Estimated by a model fitted to DFT

Compound; Theory; Work of separation [J/m²]
pentavanadium trisilicide (100) on an iridium oxide (110) substrate; ML-r²SCAN+rVV10; 5.3